Estimates for ideal, clean interfaces

Ir2P(110) deposited on CoGe2(201) | ML-r2SCAN+rVV10 | work of separation: 3.2 J/m2